1. largely disordered CoRu on amorphous HfO2 with 7 O/nm² between them: ML-DFT (r2SCAN) (remark: a learned potential made the glass) unrelaxed work of separation 2.02 J/m²
2. ZrO$_2$ with a crystalline MoTiC$_2$ metal gate: ML-DFT (r2SCAN) (remark: a learned potential made the glass) unrelaxed work of separation 1.48 J/m²
3. SiO$_2$ with a La$_3$Ru metal gate: ML-DFT (r2SCAN) (remark: a learned potential made the glass) unrelaxed work of separation 2.50 J/m²
4. Al$_2$O$_3$ with a largely disordered Zr$_3$Cu metal gate, with 4.5 O/nm² at the interface: ML-DFT (r2SCAN) (remark: a learned potential made the glass) unrelaxed work of separation 3.16 J/m²